Estimates from a network trained on simulations for materials that may not exist (not simulated directly).

AlSiAs [P1]; ML-r2SCAN; polaron-renormalised hole mass 0.40 mₑ
Gd2NbB2OsO10 [Cm]; ML-r2SCAN; polaron-renormalised hole mass 10.1 mₑ
Zr2SiO6 [P1]; ML-r2SCAN; polaron-renormalised hole mass 9.8 mₑ
MgZnTe2 [P-4m2]; ML-r²SCAN+rVV10 and r²SCAN; polaron-renormalised hole mass 0.70 mₑ
SnSr2O4 [Pbam]; ML-r2SCAN; polaron-renormalised hole mass 8.0 mₑ
Ti2TaSc3PoO13 [C2221]; ML-r2SCAN; polaron-renormalised hole mass 5.1 mₑ
HgCuAgSiTe4 [I-4]; ML-r²SCAN+rVV10 and r²SCAN; polaron-renormalised hole mass 0.349 mₑ
SnIn2CdO6 [R3]; ML-r2SCAN; polaron-renormalised hole mass 9.5 mₑ
La2PNSe4 [P21/c]; ML-r2SCAN; polaron-renormalised hole mass 1.40 mₑ
CuAgSrSiSe4 [P21/c]; ML-r2SCAN; polaron-renormalised hole mass 1.00 mₑ
KO [Imm2]; ML-r2SCAN; polaron-renormalised hole mass 15.8 mₑ
PdSiTe3 [C2/m]; ML-r²SCAN+rVV10 and r²SCAN; polaron-renormalised hole mass 0.60 mₑ
PdBr2 [P21/c]; ML-r²SCAN+rVV10 and r²SCAN; polaron-renormalised hole mass 1.68 mₑ
ZrRuO4 [P-1]; ML-r2SCAN; polaron-renormalised hole mass 5.1 mₑ
MgAg2GeS4 [I222]; ML-r2SCAN; polaron-renormalised hole mass 0.87 mₑ
SnSr2Te2S2 [P21/m]; ML-r²SCAN+rVV10 and r²SCAN; polaron-renormalised hole mass 0.64 mₑ
Pd2TcI4Br2 [P1]; ML-r²SCAN+rVV10 and r²SCAN; polaron-renormalised hole mass 1.78 mₑ
Ge2Se3 [Pnma]; ML-r²SCAN+rVV10 and r²SCAN; polaron-renormalised hole mass 0.62 mₑ
GaSr3P3 [Pnma]; ML-r²SCAN+rVV10 and r²SCAN; polaron-renormalised hole mass 0.83 mₑ
Ca2Cs4SiSe8S2 [P1]; ML-r²SCAN+rVV10 and r²SCAN; polaron-renormalised hole mass 4.5 mₑ
AlNi2Nb2Sb [P21]; ML-r2SCAN; polaron-renormalised hole mass 1.30 mₑ
Cu3Si4Ag3Hg4Se3S12 [Pc]; ML-r2SCAN; polaron-renormalised hole mass 1.49 mₑ
Al4Sb3Te3AsO3 [P-1]; ML-r²SCAN+rVV10 and r²SCAN; polaron-renormalised hole mass 0.51 mₑ
HfF2 [R3m]; ML-r²SCAN+rVV10 and r²SCAN; polaron-renormalised hole mass 0.99 mₑ